# Approximate values from a learned model for possibly hypothetical materials

ML-r²SCAN run on Al alloyed with Hf (T = 850 K) finished: GB segregation free energy = -0.32 eV
an ML model of a dielectric-dependent hybrid + spin-orbit coupling run on AgNbO3/SrTi0.75Sn0.25O3 heterostructure, strained to CaHfO3 (001) (remark: this method failed a lab check) finished: valence-band edge of AgNbO3 above that of SrSn0.25Ti0.75O3 = 0.80 eV
ML-r2SCAN+rVV10 with HSE06 band edges run on R-3m NaInSe2(10-14) on I-42d CdSiAs2(110) finished: valence-band edge of NaInSe2 above that of CdSiAs2 = -1.31 eV
ML-r²SCAN run on HfO2/largely disordered LaTc interface, interfacial oxygen 4.5 nm⁻² (remark: a learned potential made the glass) finished: W_sep (unrelaxed) = 3.40 J/m^2
ML-r²SCAN run on InS5Sr2Y (Cmc2_1) finished: conduction-band effective mass = 0.40 m_0
ML-r2SCAN+rVV10 run on Al3As8Cs4InK8 (Immm) finished: modulus of elasticity in shear = 10.7 GPa
ML-r²SCAN run on crystalline Ti3MoC4 on amorphous ZrO2 with 2 O/nm² between them (remark: a learned potential made the glass; this method failed a lab check) finished: WF_eff = 3.82 eV
ML-r2SCAN+rVV10 with HSE06 band edges run on Ag2HgSnTe3S (Cm), F on Te's site (remark: further charges may be stable) finished: charge-state transition level (1+/0) referenced to the VBM = 0.53 eV
ML-r²SCAN run on CClNbZr (R3m) finished: bulk resistivity at room temperature = 60 μΩ cm
ML-r²SCAN run on Mo alloyed with Mg (T = 500 K) finished: GB segregation free energy = -0.54 eV
ML-r²SCAN run on Ti3SiC2 on Si(001), with segregated In finished: interface energy = 0.88 J/m^2
ML-r2SCAN+U run on O21Sn7Ta4 (C2/m) (remark: without LO-TO splitting) finished: top zone-centre optical mode = 881 cm-1
ML-r2SCAN+rVV10 with HSE06 band edges run on Pd(001)/rock salt-structured MgO(110) finished: n-SBH = 3.63 eV
ML-r²SCAN run on In3Ir6Sb (P2_1/m), (10-1) surface plane finished: electron work function = 4.60 eV
ML-r2SCAN+rVV10 with HSE06 band edges run on Fe(110)/ilmenite-structured MgTiO3(10−14) finished: n-SBH = 1.04 eV
ML-r2SCAN+rVV10 run on amorphous Al31Ge27W22Si20 oxide (remark: a learned potential made the glass) finished: ΔE_f = -2.45 eV atom⁻¹